# Neural-network predictions (not first-principles results)

Pr7Li6RhO21 (P-31m), neutral Li vacancy, Li-rich / ML-r²SCAN / defect formation energy: 4.28 eV
orthorhombic BaCaSn (Pnma), Ba-site K (K_Ba), under the most favorable growth conditions for the defect / ML-r2SCAN with HSE06 band edges (remark: further charges may be stable) / formation energy with Fermi level in mid gap: 0.27 eV
monoclinic AsOF (P2₁/m) / ML-r2SCAN+U / bulk modulus: 12.7 GPa
orthorhombic Sr₃Ca₃PdO₈ (Pbca) / ML-r²SCAN / predicted band gap: 1.74 eV
non-crystalline S₄₅Sb₃₁Te₂₄ / ML-r2SCAN+rVV10 (remark: a learned potential made the glass) / Young's modulus: 20.8 GPa
amorphous Hf17Zn7Se65Te11 / ML-r²SCAN (remark: a learned potential made the glass) / static dielectric constant: 16.6
tetragonal NaPd₂H₄ (I4/mmm), (110) surface / an ML model of the study of adsorption in HSE06 (starting from r2SCAN's structures) / adsorption energy of H by HSE06: -0.16 eV
AlGaN₂(101̄0)/Sr interface / ML-r²SCAN / interface energy: 0.31 J/m²
non-crystalline Al₀.₅₄Ti₀.₄₆OxNy (N/(N+O) = 0.41) / ML-r2SCAN with HSE06's shift (remark: a learned potential made the glass; this method failed a lab check) / predicted Tauc gap: 3.36 eV
monoclinic C₃H₉Br₂N (P2₁/c) / ML-HSE / predicted band gap: 5.43 eV
monoclinic Ti₃Pd₄C (C2/m) / ML-r²SCAN / predicted band gap: 0.00 eV
Ag(001)/VC(001) (rock salt structure) / ML-r2SCAN+rVV10 (remark: this method failed a lab check) / work of separation: 1.61 J/m²